Estimates, from a fitted model

Columns: ML-estimated formation enthalpy [eV/atom]; ML-estimated Debye characteristic temperature [K]
Fe2Mg2S5: -1.00 333
C2/m Na0.0066Li0.3234V2O5: -2.37 453
TiPbF2: -2.33 208
PbS2: -0.36 206
Sr7Sc6Al2O19: -3.58 490
BaYH5: -0.63 353
CsMn3I7Br2: -0.97 108
orthorhombic ClBMo (Cmcm): -0.72 351
EuCd2: -0.37 170
CsCuS2: -0.74 165
CoCl3: -0.87 228
Eu2C2O7: -2.58 393
R32 Sn0.8Ni0.2Au5: -0.03 143
ScLiS: -1.50 484
Rb3N: 0.08 103
Ta3Co8: -0.19 408
Si0.97Sb0.03Se2: -0.57 161
monoclinic CrBiS3 (C2/c): -0.61 260
Al2(SO4)3(H2O)9: -1.50 437
GaH3: 0.17 257
BBrO: -1.68 199
GdRu: -0.30 233
Gd2Cu4Ni3Ge4B2: -0.44 343
SF2O: -1.56 159